1. rhombohedral Sr₅In₂Se₆ (space group R-3m, No. 166): ML-r2SCAN and PBEsol+U intensity of the strongest infrared line 936 km/mol
2. amorphous Nb48Ni16Hf18Zr18: ML-r2SCAN meta-GGA (remark: a learned potential made the glass) average bond length 3.007 angstrom
3. monoclinic K₂Hf₃V₂S₂O₁₂ (space group P2₁/c, No. 14): ML-r2SCAN meta-GGA energy offset of the next same-spin conduction band 0.02 eV
4. monoclinic Ca₅Pt₂O₁₂ (space group C2/m, No. 12): ML-r2SCAN meta-GGA SOC-corrected cohesive energy 4.84 eV atom⁻¹
5. triclinic Li₂ZnHgBr₆ (space group P-1, No. 2): ML-r2SCAN+rVV10 energy offset between the first and second valence bands 0.032 eV
6. Be(0001) on Mo2C(111) (ζ-Fe2N structure): ML-r2SCAN+rVV10 (remark: this method failed a lab check) Young contact angle θY 50 deg
7. hexagonal Sr₆CuIn₂ (space group P-62m, No. 189): ML-r2SCAN meta-GGA energy of cohesion 2.39 eV atom⁻¹
8. triclinic SrGe₂Si₄O₁₂ (space group P1, No. 1): ML-r2SCAN+U shifted to the HSE06 gap real refractive index (589 nm) 1.71
9. monoclinic LiGaS₂ (space group P2₁/c, No. 14): ML-r2SCAN shifted to the HSE06 gap refractive index in the long-wavelength limit 2.12
10. tetragonal ZrIr₂Pd (space group P4/mmm, No. 123): ML-r2SCAN meta-GGA C44 175.6 GPa
11. monoclinic Cu₂CdSnTe₃S (space group Cm, No. 8), O incorporated on the Cd sublattice (O_Cd): ML-HSE06 hybrid DFT (remark: further charges may be stable) (+/0) donor level below the conduction band 0.64 eV
12. Y5Sc3Te9Se6 (space group Pnma): ML-r2SCAN + SOC valence-band spin-splitting strength αv 0.0000 eV Å
13. tetragonal Ni₄WAl (space group P4/mmm, No. 123): ML-r2SCAN meta-GGA average interband dielectric loss factor ε″ over the 800–2500 nm band 45.1
14. orthorhombic SrCaIr₂S₇ (space group Cmcm, No. 63): ML-r2SCAN meta-GGA C12 44 GPa
15. rhombohedral Sc₄Hf₃O₁₂ (space group R3, No. 146): ML-r2SCAN meta-GGA C11 345 GPa
16. PrLuO₃ perovskite: ML-r2SCAN+U vibrational free energy F_vib at T = 298 K 16 meV/atom